| Crystal | Symmetry | Method | Result |
|---|---|---|---|
| Ba4La2IrPd4 | P212121 | ML-r²SCAN+rVV10 | unscreened intraband plasma energy 1.84 eV |
| SrPtO3 | P2/c | ML-r²SCAN shifted to the HSE06 gap | Abbe no. 16.3 |